Surrogate-model predictions for real and hypothetical materials (not calculations)

Calculations on AlPSiSr$_{2}$ (P2$_{1}$/m) with ML-r2SCAN+rVV10 yield a mean electron mass of 0.45 electron masses.
Calculations on F$_{2}$I$_{2}$Pu (Cmmm) with ML-r2SCAN+rVV10 yield a mean electron mass of 7.5 electron masses.